Surrogate-model predictions

Task: estimate the surrogate r²SCAN+rVV10 result for V$_3$Ge (100) (Pm$\bar{3}$n) on top of V$_3$Sn (100) (Pm$\bar{3}$n).
Answer: work of separation W$_{sep}$ 4.96 J m-2